All results below come from a machine-learned surrogate that estimates what the named method would give; none is a calculation or measurement. Some random noise has been added.

Estimated film-substrate work of separation (including relaxation, with the impurity remaining on the surface where it is more stable) for Au(001) on V-terminated VB2(0001) with C at an areal density of 9.7 nm^-2 trapped beneath the film (remark: this method has passed no lab check, and failed one on pairs that react) (ML-predicted r2SCAN+rVV10): 1.5 J m⁻².
In this work, the relaxed film-substrate work of separation for the Bi(0001)/MgO(001) boundary decorated with 2.8 atoms of S per square nanometre (remark: not checked against measurements) at the ML-predicted r2SCAN meta-GGA level is 0.3 J m⁻².
The entry for W(110) on ZrC(110) with 8.0 atoms of Cl per square nanometre where the two meet (remark: not checked against measurements) records the ML-predicted r2SCAN meta-GGA film-substrate work of separation (including relaxation, with the impurity remaining on the surface where it is more stable) as about 0.5 J m⁻².
With ML-predicted r2SCAN meta-GGA, the work of separation for the Sb(0001)/corundum-structured Al2O3(0001) stack with 1.2e15 F atoms per square centimetre between the layers (remark: not checked against measurements) is 1.1 J m⁻².
ML-predicted r2SCAN meta-GGA predicts the interfacial work of separation for the Ag(111)/W-terminated WC(0001) junction incorporating C at a coverage of 0.86 ML (remark: not checked against measurements) to be about 1.4 J m⁻².
Our ML-predicted r2SCAN meta-GGA estimate of the interfacial work of separation for Tl(0001) on α-cristobalite-structured SiO2(001) with 4.2e14 C atoms per square centimetre trapped beneath the film (remark: not checked against measurements) is 0.4 J m⁻².
Here the work of adhesion (energy per area to part the interface into relaxed surfaces, leaving the impurity where the energy is lower) for LiTaO3(10-10) covered first with an amount of H equivalent to 0.55 ML and then with V(110) (remark: not checked against measurements) is given by ML-predicted r2SCAN meta-GGA as about 1.4 J m⁻².
Within ML-predicted r2SCAN+rVV10, the relaxed work of adhesion for the interface between Cr(110) and VC(001) containing S at 9.1 atoms per nm² (remark: this method has passed no lab check, and failed one on pairs that react) comes to 0.6 J m⁻².
According to ML-predicted r2SCAN+rVV10, the relaxed work of adhesion for a film of Ag(111) on rutile-structured TiO2(110) with H impurities at 3.5e14 cm⁻² at the interface (remark: this method failed a lab check: a work of adhesion's change between two substrates) equals 0.7 J m⁻².
The work of separation (relaxed, with the impurity staying on whichever surface gives the lower energy) that ML-predicted r2SCAN meta-GGA assigns to a layer of Bi(0001) on a substrate of HfSi2(111) with S at 0.86 monolayer coverage sandwiched between them (remark: not checked against measurements) is 0.1 J m⁻².
What does ML-predicted r2SCAN+rVV10 give for the relaxed adhesion energy (work per area to split the interface, minimized over which surface keeps the impurity) of an interface holding 9.9e14 Cr atoms per square centimetre between Bi(0001) and RuB2(110) (remark: this method has passed no lab check, and failed one on pairs that react)? 2.26 J m⁻².
What does ML-predicted r2SCAN meta-GGA give for the work of separation after relaxation of the Ir(111)/Pt-terminated PtCoO2(0001) stack with S impurities at 8.3e14 cm⁻² between the layers (remark: not checked against measurements)? 2.2 J m⁻².
For the Ta(110)-on-Pd2Si(10-11) interface carrying 5.9 atoms/nm² of S (remark: this method has passed no lab check, and failed one on pairs that react), we find the ML-predicted r2SCAN+rVV10 work of separation to be about 1.37 J m⁻².
This section concerns an interface holding an amount of B equivalent to 0.92 ML between W(110) and RhSi(001) (remark: not checked against measurements), whose interfacial work of separation in ML-predicted r2SCAN meta-GGA is 2.4 J m⁻².
The ML-predicted r2SCAN meta-GGA value of the work of separation (relaxed separated slabs minus the joined interface, per unit area, with the impurity on its preferred side) for an interface holding Cl at 1 monolayer coverage between Nb(110) and Ru-terminated RuSi(111) (remark: not checked against measurements) is 0.4 J m⁻².
Within the ML-predicted r2SCAN+rVV10 approximation, the separation energy per unit area (after relaxation, impurity kept on the side that minimizes the energy) for a film of Sn(100) on VN(001) with P at 10.6 atoms per nm² at the interface (remark: this method has passed no lab check, and failed one on pairs that react) takes the value 0.8 J m⁻².
For Zr(0001) in contact with Ti-terminated TiB2(0001) across an interface containing Ti at a coverage of 1.08 ML (remark: not checked against measurements), we find the ML-predicted r2SCAN meta-GGA relaxed separation energy per unit area to be 3.8 J m⁻².
